According to ML-r2SCAN meta-GGA, NbTa2Ir3 in P4/mmm has an interband ε2 averaged over 800–2500 nm of 16.8.
At the ML-r2SCAN meta-GGA level, La3Y2Sc3 in Immm shows an interband ε2 averaged over 800–2500 nm of 44.2.
At the ML-r2SCAN meta-GGA level, Pd2Pt3Cu3 in C2/m shows an interband ε2 averaged over 800–2500 nm of 63.9.
At the ML-r2SCAN meta-GGA level, CaPt2Zn3 in P63/mmc shows an interband ε2 averaged over 800–2500 nm of 38.5.
According to ML-r2SCAN meta-GGA, Y2MgIr4Ge3 in P-4m2 has an interband ε2 averaged over 800–2500 nm of 26.7.
At the ML-r2SCAN meta-GGA level, Ti4Pt2C3 in Cm shows an interband ε2 averaged over 800–2500 nm of 37.4.
According to ML-r2SCAN meta-GGA, Gd4Cd3In3Ni8Ru6 in P-6 has an interband ε2 averaged over 800–2500 nm of 48.1.
At the ML-r2SCAN meta-GGA level, Ca3Co2Sn7 in Cmmm shows an interband ε2 averaged over 800–2500 nm of 34.3.
At the ML-r2SCAN meta-GGA level, SrHf2In2Ir in P3m1 shows an interband ε2 averaged over 800–2500 nm of 19.6.
At the ML-r2SCAN meta-GGA level, Mg2Cu3Zn4 in C2/m shows an interband ε2 averaged over 800–2500 nm of 34.7.
At the ML-r2SCAN meta-GGA level, Ni5Sb3 in Cmmm shows an interband ε2 averaged over 800–2500 nm of 34.3.
According to ML-r2SCAN meta-GGA, Sm3DyTh2Mn3Ge3 in P31m has an interband ε2 averaged over 800–2500 nm of 31.2.
According to ML-r2SCAN meta-GGA, FrAuGa2 in Cmcm has an interband ε2 averaged over 800–2500 nm of 20.2.
At the ML-r2SCAN meta-GGA level, Sr3Y6Al25Ag8Au10 in R-3m shows an interband ε2 averaged over 800–2500 nm of 38.3.
At the ML-r2SCAN meta-GGA level, NbV2W3 in P4/mmm shows an interband ε2 averaged over 800–2500 nm of 30.0.
According to ML-r2SCAN meta-GGA, Zr3Mn2Rh in P4/mmm has an interband ε2 averaged over 800–2500 nm of 44.4.
According to ML-r2SCAN meta-GGA, SrAg4Pd11W2 in Imm2 has an interband ε2 averaged over 800–2500 nm of 43.6.
At the ML-r2SCAN meta-GGA level, La4CoPt in C2/c shows an interband ε2 averaged over 800–2500 nm of 42.8.
At the ML-r2SCAN meta-GGA level, CaAu3Ga3 in P21/m shows an interband ε2 averaged over 800–2500 nm of 56.5.
At the ML-r2SCAN meta-GGA level, In7Tc7Ir19 in Cmcm shows an interband ε2 averaged over 800–2500 nm of 60.3.
According to ML-r2SCAN meta-GGA, CaRh5P2 in Immm has an interband ε2 averaged over 800–2500 nm of 38.7.
At the ML-r2SCAN meta-GGA level, TiGaFe7Ru7 in Ibam shows an interband ε2 averaged over 800–2500 nm of 49.1.
According to ML-r2SCAN meta-GGA, HfNbIrSi in F-43m has an interband ε2 averaged over 800–2500 nm of 20.6.
At the ML-r2SCAN meta-GGA level, NiPd4Zn3 in Immm shows an interband ε2 averaged over 800–2500 nm of 42.9.